Values estimated by a neural network for real and hypothetical materials (not calculations):

With ML-DFT-r2SCAN, we obtain for MgHfWO6 [P42nm] a static relative permittivity of 28.9.
With ML-r2SCAN+U and HSE06, we obtain for Ti2NbO2(PO4)2 [P21/c] a static relative permittivity of 10.9.
Calculations on rhenium dioxide trifluoride [P21/c] with ML-r2SCAN and r2SCAN+rVV10 yield a static relative permittivity of 5.08.
Calculations on Ba2BiNbO6 [P21/c] with ML-r2SCANh yield a static relative permittivity of 83.
With ML-r2SCANh, we obtain for RbPrNdMo2N9 [P-1] a static relative permittivity of 12.9.
With ML-r2SCAN+U, with HSE06's ε∞, we obtain for Nb4ZnFe2O14 [C2/c] a static relative permittivity of 23.2.
With ML-r2SCAN and r2SCAN+rVV10, we obtain for Ga4N3P [P-43m] a static relative permittivity of 10.6.
With ML-r2SCAN0, we obtain for AlYB2O6 [P-3m1] a static relative permittivity of 9.0.
Calculations on InGe5S6O [Pnnm] with ML-DFT-r2SCAN yield a static relative permittivity of 15.4.
With ML-DFT-r2SCAN, we obtain for MgY2S4 [Fd-3m] a static relative permittivity of 11.8.
Calculations on LaHfTaO6 [P312] with ML-PBE0 yield a static relative permittivity of 23.9.
With ML-r2SCAN+U+rVV10 and HSE06, we obtain for FeGeF7 [P21/m] a static relative permittivity of 6.8.
With ML-DFT-HSE06, we obtain for Ba5I2O12 [Pnma] a static relative permittivity of 16.7.
With ML-DFT-r2SCAN, we obtain for K2LaGaP12 [Immm] a static relative permittivity of 10.2.
With ML-DFT-PBEsol, we obtain for KLiP2O6 [C2] a static relative permittivity of 5.82.
With ML-r2SCAN and r2SCAN+rVV10, we obtain for thallium orthosilicate [Cc] a static relative permittivity of 19.7.